Surrogate-model predictions for possibly hypothetical materials.

Within ML-r2SCAN+rVV10, the ruthenium diboride-structured OsB2(210)–TiN(001) interface (remark: this method failed a lab check) is found to have a Wad (capped at 2γ_metal) of 2.09 J m-2.

Within ML-r2SCAN+rVV10, the β-YF3-structured YF3(111)–Cu(111) interface (remark: this method failed a lab check) is found to have a Wad (capped at 2γ_metal) of 0.55 J m-2.

the rock salt-structured KCl(001)–Pd(001) interface was studied in ML-r2SCAN+rVV10 (remark: this method failed a lab check), where its Wad (capped at 2γ_metal) equals 0.59 J m-2.

Within ML-r2SCAN+rVV10, the delafossite-structured CuAlO2(01−12)–NiAl(110) interface (remark: this method failed a lab check) is found to have a Wad (capped at 2γ_metal) of 1.13 J m-2.

the fluorite-structured CaF2(110)–Fe(110) interface was studied in ML-r2SCAN+rVV10 (remark: this method failed a lab check), where its Wad (capped at 2γ_metal) equals 0.66 J m-2.

the SiO2(111) (α-cristobalite type)–Cu(111) interface was studied in ML-r2SCAN+rVV10 (remark: this method failed a lab check), where its Wad (capped at 2γ_metal) equals 0.66 J m-2.

Within ML-r2SCAN+rVV10, the B-ended rhombohedral MoB2-structured MoB2(0001)–Rh(001) interface (remark: this method failed a lab check) is found to have a Wad (capped at 2γ_metal) of 5.0 J m-2.

the FeSi-structured RhSi(110)–Pd(001) interface was studied in ML-r2SCAN+rVV10 (remark: this method failed a lab check), where its Wad (capped at 2γ_metal) equals 3.80 J m-2.

the β-NaFeO2-structured MgSiN2(100)–La(001) interface was studied in ML-r2SCAN+rVV10 (remark: this method failed a lab check), where its Wad (capped at 2γ_metal) equals 1.74 J m-2.

In(101) on TaN-ended Ta2N(10−11) (ε-Fe2N structure) was studied in ML-r2SCAN+rVV10 (remark: this method failed a lab check), where its Wad (capped at 2γ_metal) equals 1.02 J m-2.

Within ML-r2SCAN+rVV10, Ag(111) on PtSi(111) (MnP structure) (remark: this method failed a lab check) is found to have a Wad (capped at 2γ_metal) of 2.16 J m-2.

the FeB-structured ZrSi(210)–Ce(111) interface was studied in ML-r2SCAN+rVV10 (remark: this method failed a lab check), where its Wad (capped at 2γ_metal) equals 2.69 J m-2.

Ag(111) on CeO2(111) (fluorite structure) was studied in ML-r2SCAN+rVV10 (remark: this method failed a lab check), where its Wad (capped at 2γ_metal) equals 0.84 J m-2.

Within ML-r2SCAN+rVV10, the VSi-ended A15-structured V3Si(001)–Cu3Au(111) interface (remark: this method failed a lab check) is found to have a Wad (capped at 2γ_metal) of 3.30 J m-2.

the Hf-ended orthorhombic perovskite-structured SrHfO3(101)–Al(111) interface was studied in ML-r2SCAN+rVV10 (remark: this method failed a lab check), where its Wad (capped at 2γ_metal) equals 1.20 J m-2.

the C40-structured TaSi2(0001)–Co(0001) interface was studied in ML-r2SCAN+rVV10 (remark: this method failed a lab check), where its Wad (capped at 2γ_metal) equals 4.56 J m-2.

Within ML-r2SCAN+rVV10, RuAl(110) on Si2N2O(110) (sinoite structure) (remark: this method failed a lab check) is found to have a Wad (capped at 2γ_metal) of 2.09 J m-2.

the TaN-ended ε-Fe2N-structured Ta2N(10−11)–Ru(0001) interface was studied in ML-r2SCAN+rVV10 (remark: this method failed a lab check), where its Wad (capped at 2γ_metal) equals 3.58 J m-2.

Within ML-r2SCAN+rVV10, the Al-ended 312 MAX-structured Ti3AlC2(0001)–Ni(111) interface (remark: this method failed a lab check) is found to have a Wad (capped at 2γ_metal) of 4.26 J m-2.

Within ML-r2SCAN+rVV10, Ta(110) on WO3(001) (monoclinic tungsten trioxide structure) (remark: this method failed a lab check) is found to have a Wad (capped at 2γ_metal) of 2.47 J m-2.

Within ML-r2SCAN+rVV10, Pt3Sn(111) on HfSi(111) (FeB structure) (remark: this method failed a lab check) is found to have a Wad (capped at 2γ_metal) of 3.30 J m-2.

Within ML-r2SCAN+rVV10, the Ti-ended 211 MAX-structured Ti2SC(0001)–Pt(111) interface (remark: this method failed a lab check) is found to have a Wad (capped at 2γ_metal) of 4.12 J m-2.

Within ML-r2SCAN+rVV10, the Sn-ended 211 MAX-structured Zr2SnC(0001)–Os(0001) interface (remark: this method failed a lab check) is found to have a Wad (capped at 2γ_metal) of 3.41 J m-2.

the monazite-structured LaPO4(010)–Re(0001) interface was studied in ML-r2SCAN+rVV10 (remark: this method failed a lab check), where its Wad (capped at 2γ_metal) equals 0.79 J m-2.

Within ML-r2SCAN+rVV10, the Co-ended FeSi-structured CoSi(111)–Ga(010) interface (remark: this method failed a lab check) is found to have a Wad (capped at 2γ_metal) of 2.45 J m-2.

Rh(111) on Li2SiO3(100) (lithium metasilicate structure) was studied in ML-r2SCAN+rVV10 (remark: this method failed a lab check), where its Wad (capped at 2γ_metal) equals 0.65 J m-2.

Within ML-r2SCAN+rVV10, Cu(001) on Sr-ended SrZrO3(010) (orthorhombic perovskite structure) (remark: this method failed a lab check) is found to have a Wad (capped at 2γ_metal) of 0.98 J m-2.

Within ML-r2SCAN+rVV10, La(111) on ThO2(111) (fluorite structure) (remark: this method failed a lab check) is found to have a Wad (capped at 2γ_metal) of 1.13 J m-2.

the TiAl-ended antiperovskite-structured Ti3AlC(111)–Tl(0001) interface was studied in ML-r2SCAN+rVV10 (remark: this method failed a lab check), where its Wad (capped at 2γ_metal) equals 0.93 J m-2.

Within ML-r2SCAN+rVV10, Ir(111) on RhSi(110) (FeSi structure) (remark: this method failed a lab check) is found to have a Wad (capped at 2γ_metal) of 3.81 J m-2.

Within ML-r2SCAN+rVV10, the rutile-structured MgF2(110)–Cr(110) interface (remark: this method failed a lab check) is found to have a Wad (capped at 2γ_metal) of 0.85 J m-2.

Within ML-r2SCAN+rVV10, Ga(010) on HfO2(110) (polar orthorhombic hafnia structure) (remark: this method failed a lab check) is found to have a Wad (capped at 2γ_metal) of 1.13 J m-2.